Estimated by a model fitted to DFT

Task: estimate the ML-predicted hybrid DFT (HSE06) result for the Be–vacancy pair moving on the Hf sublattice in HfO₂ (P2₁/c) (monoclinic, charge state -6).
Answer: migration barrier 2 eV

Q: What does ML-predicted hybrid DFT (HSE06) give for the Cᵢ-F_C complex in 4H-SiC (P6₃mc)?
A: The pair binding energy (Fermi level in the middle of the gap, positive = bound) is 4.32 eV.